Values estimated by a neural network for possibly hypothetical materials

Within ML-PBEsol+U, Ni2O6SbSc (R3, #146) is found to have a largest longitudinal component of the piezoelectric stress tensor in any direction of 0.58 C m⁻².

Within ML-r2SCAN+rVV10 and r2SCAN, GePtS4Tl2 (I222, #23) is found to have a largest longitudinal component of the piezoelectric stress tensor in any direction of 0.39 C m⁻².

Within ML-r2SCAN and HSE06, La13Y3O24 (C2) is found to have a largest longitudinal component of the piezoelectric stress tensor in any direction of 0.08 C m⁻².

Within ML-r2SCAN and HSE06, La3MnS7Sb (P6_3, #173) is found to have a largest longitudinal component of the piezoelectric stress tensor in any direction of 1.49 C m⁻².

Ag3F7Ge (Cm, #8) was studied in ML-r2SCAN meta-GGA, where its largest longitudinal component of the piezoelectric stress tensor in any direction equals 0.69 C m⁻².

Within ML-r2SCAN+rVV10 and r2SCAN, GaPSe3S (P1) is found to have a largest longitudinal component of the piezoelectric stress tensor in any direction of 0.10 C m⁻².

Sb4Se8Si (F-43m, #216) was studied in ML-r2SCAN+rVV10 and r2SCAN, where its largest longitudinal component of the piezoelectric stress tensor in any direction equals 0.33 C m⁻².

Within ML-r2SCAN meta-GGA, Mg2GeTiN4 (I-42m) is found to have a largest longitudinal component of the piezoelectric stress tensor in any direction of 0.76 C m⁻².